Properties predicted by machine learning:

Calculations on Cd4Ga5Ag4Te10P in P2/m with ML-DFT-r2SCAN yield a largest frequency gap in the phonon band structure of 52 cm^-1.
With ML-r²SCAN+U, we obtain for TiMn2TlV4O17 in C2/c a minimum lattice thermal conductivity κ_min of 1.03 W/m·K.
Calculations on F on Te's site in Nb2SiTe4 in P21/c (in the growth that favours it most) with ML-r²SCAN+rVV10 with HSE06 band edges (remark: further charges may be stable) yield a formation energy E_f of the defect with charge -1 for a Fermi level at the top of the valence band of 2.49 eV.
With ML-DFT-r2SCAN, we obtain for Mg14ZrScNb2Cu5Sn in I4mm an interband part of Im ε(ω) at a photon energy of 1.25 eV of 35.0.